InGa2As3 (space group Cc), Co on In's site, in the growth that favours it most by ML-r2SCAN+rVV10 with HSE06 band edges (remark: further charges may be stable) -> E_form (EF at midgap) 1.22 eV
SrZnSbF (space group P4/nmm) by ML-r²SCAN -> modulus of rigidity 21.8 GPa
bcc Cu, dilute Al impurity by ML-r²SCAN -> solution energy referenced to the solute's elemental chemical potential -0.73 eV
LaTaB5 (space group P4mm) by ML-r2SCAN+rVV10 -> modulus of rigidity 156 GPa